Predictions of a model fitted to DFT for possibly hypothetical materials

Crystal & Symmetry & Case & Method & Remark & Result \\
\hline
La6(NH2)2As5 & P21/c & (010) surface & an ML model of the study of adsorption in HSE06 (starting from r²SCAN's structures) & - & DFT-HSE06 adsorption energy of atomic sulfur -1.8 eV \\
ErTaO4 & P2/c & - & ML-r2SCAN & without LO-TO splitting & top zone-centre optical mode 820 cm^-1 \\
a-Ge$_{53}$S$_{11}$Sn$_{9}$Te$_{27}$ & - & - & ML-r2SCAN & a learned potential made the glass & static relative permittivity 32 \\
TiAl(110) deposited on SiO$_{2}$(001) [P4$_{3}$2$_{1}$2] & - & - & ML-r²SCAN+rVV10 with HSE06 band edges & this method failed a lab check & electron barrier height 2.9 eV \\
amorphous Fe62Zr23B15 & - & - & ML-r2SCAN & a learned potential made the glass; the modulus is about 15% above a fully relaxed glass's & modulus of elasticity 127 GPa \\
crystalline SiPt on amorphous ZrO2 & - & - & ML-r2SCAN & a learned potential made the glass & work of separation W$_{sep}$ without relaxation 2.1 J/m2 \\
LiP$_{4}$N$_{7}$ & Pmn2$_{1}$ & - & ML-r2SCAN & - & high-frequency dielectric constant ε$_{∞}$ (r2SCAN) 4.0 \\
amorphous SiO$_{2}$/HfO$_{2}$ stack with a layer of terbium oxide at a cation areal density of 10.9×10¹⁴ cm⁻² & - & - & ML-r2SCAN & a learned potential made the glass; this method failed a lab check; the HfO2 is largely crystalline & threshold voltage shift -0.41 V \\
Mg(0001) deposited on Pd$_{4}$Se(110) & - & - & ML-r²SCAN+rVV10 & this method failed a lab check & W$_{sep}$ 3.4 J/m2 \\
CoSi$_{2}$(111) contact to ML MoSSe (Se side down) & - & - & ML-r²SCAN+rVV10 with HSE06 band edges & this method failed a lab check & electron barrier height 1.4 eV \\
BaZr0.75Ti0.25O3/SrHf0.25Sn0.75O3 on SrSnO3(001) & - & - & an ML model of a dielectric-dependent hybrid + SOC & this method failed a lab check & VBO (BaZr$_{0.75}$Ti$_{0.25}$O$_{3}$ − SrHf$_{0.25}$Sn$_{0.75}$O$_{3}$) 0.4 eV \\
Nb(100) deposited on HfN(100) & - & - & ML-r²SCAN+rVV10 & this method failed a lab check & W$_{sep}$ 3.5 J/m2 \\
(01$\bar{1}$8)-oriented Cr$_{4}$Pt surface & R$\bar{3}$m & - & ML-r2SCAN & - & DFT-r2SCAN adsorption energy of atomic oxygen -2.0 eV \\
sodium selenide & Fm$\bar{3}$m & iodine at the selenium position & ML-DD-RSH-CAM & further charges may be stable & (0/+) donor level above the valence band 4.0 eV \\
BiGaO$_{3}$–LaGaO$_{3}$ heterointerface on a (001) SrHfO$_{3}$ substrate & - & - & an ML model of a dielectric-dependent hybrid + SOC & this method failed a lab check & VBO (BiGaO$_{3}$ − LaGaO$_{3}$) 0.8 eV \\
a-Al$_{0.7}$Sr$_{0.17}$Si$_{0.13}$O$_{1.48}$ & - & - & ML-r²SCAN+rVV10 & a learned potential made the glass & modulus of elasticity 103 GPa \\